Throughout this document, values are a machine-learned model's estimates of what the named functional would produce, not calculations or measurements. Some random noise has been added.

Estimated HSE06 predicts the binding energy (drop in energy from two distant neutral defects to one neutral pair) for Ag substituting for Ti immediately neighbouring one W atom in place of a host Sr atom in tetragonal SrTiO3 to be 5.3 eV.
The predicted defect-pair binding energy for one Sb atom in place of a host Zn atom and one Cu atom in an interstitial position side by side in zinc-blende ZnSe (remark: all defects neutral), using estimated HSE06, is 1.00 eV.
Q: What is the estimated HSE06 defect-defect binding energy for a defect pair in orthorhombic Si2N2O with the F_O substitutional defect next to S on the O sublattice (remark: all defects neutral)? A: about 0.5 eV.
Here the association energy (energy released on pairing, with all species neutral) for the nearest-neighbour pair of the Be-on-Si substitution and the Ti-on-Zr substitution in ZrSiO4 (I41/amd) is given by estimated HSE06 as 0.68 eV.
Result for one Mn atom in an interstitial position and one Te atom in place of a host As atom in adjacent positions in the zinc-blende GaAs lattice, estimated HSE06 level, defect-pair binding energy (all species neutral, positive for attraction): 0.4 eV.
